Estimates, from a fitted model

Columns: ML-estimated thermal conductivity [W/(m K)]; ML-estimated θ_D [kelvin]; ML-estimated formation enthalpy [eV atom⁻¹]
CuWBiCl2 = 1.30 156 -0.48
Cs2As2S6 = 0.99 148 -0.66
CuBr0.1Cl0.9 (F-43m) = 0.58 182 -0.68
Al0.68B0.32N = 20.9 1028 -1.45
ZnSnS0.1P1.9 = 5.1 355 -0.32
Cu0.45Ag0.45Rb0.05InTe2 (I-42d) = 1.31 171 -0.33
ZrAsIr (F-43m) = 6.9 304 -1.05
NaHSe = 2.32 204 -0.70
Mg3Mo2O7 = 6.2 556 -2.55
Ge(PbSe2)2 (P21/c) = 0.497 155 -0.43
KY(MoO4)2 = 3.06 321 -2.54
NaAgTe (Pnma) = 0.54 172 -0.60
TiRuSn = 5.5 321 -0.50
CeSm3S6 = 1.16 286 -2.35
Ge3NiP4 = 8.5 436 -0.22
SrZnGe = 2.79 294 -0.53
KZnGe = 6.4 247 -0.22
RbCd2Cl5 = 0.78 167 -1.58
Sc4AsO3 = 10.0 536 -2.81
DyYNi = 5.9 202 -0.32
Be0.08Zn0.92Se = 6.0 282 -0.87
LiGeNi = 28.6 327 -0.39
Cs2NaBiBr6 = 0.309 136 -1.51
ZnSiSbAs3 = 2.64 281 -0.13